Within ML-DFT-r2SCAN, orthorhombic SnCu4As3 in Cmcm is found to have a bulk modulus of 92 GPa.

AlTaPoO6 in P312 was studied in ML-r2SCAN+D4, where its estimated band gap equals 2.9 eV.

Ca3Cu8O11 in I-43m was studied in ML-r2SCAN+U+rVV10, where its bulk modulus equals 130 GPa.

The (10-11) facet of hexagonal SnYNa in P63/mmc was studied in ML-DFT-r2SCAN, where its surface energy equals 0.8 J/m2.